Learned estimates of DFT results:

[ML-HSE06 with spin-orbit coupling] germanium monoxide (GeO) (Cmcm, no. 63): estimated E_gap = 1.6 eV